# Machine-learning estimates for possibly hypothetical materials

Within ML-r2SCAN, Mg2SeS (I-42d) is found to have a ZPVE of 40.7 meV atom⁻¹.